Estimated by a model fitted to DFT

At the ML-HSE06 hybrid DFT level, a Na–C defect pair (Naᵢ–C_N) in cubic BN shows a binding energy for neutral defects (positive = bound) of 5.78 eV.